crystal	space group	case	functional	remark	result
Ga2AsSb (001)/MoP interface	-	-	ML-DFT (r2SCAN)	-	interface energy 1.28 J/m²
triclinic FeV(PO4)2	P1, no. 1	-	ML-r²SCAN+U	-	bulk modulus 142 GPa
V2SiAg3C	P63/mmc	Ag and Si on each other's sites, charge: 0	ML-DFT (r2SCAN)	-	energy to exchange two nearby atoms 1.08 eV
cubic RbCl (100)/tetragonal Sr2TiO4 (001) interface	-	-	ML-r²SCAN+rVV10 with HSE06 band edges	-	valence offset (film less substrate) -2.26 eV
trigonal HfS2 (0001)/orthorhombic W2C (101)	-	-	ML-r²SCAN+rVV10	this method failed a lab check	work of separation 1.72 J/m²
orthorhombic La3PdAu3	Imm2, no. 44	-	ML-DFT (r2SCAN)	-	shear modulus 15.1 GPa
Ra5Sb2O2	P4/mmm	(101) surface	ML-r²SCAN+rVV10	-	ionization energy 2.47 eV
tetragonal KInF4	I4/mcm, no. 140	-	ML-DFT (r2SCAN)	-	mean electron effective mass 0.60 m_e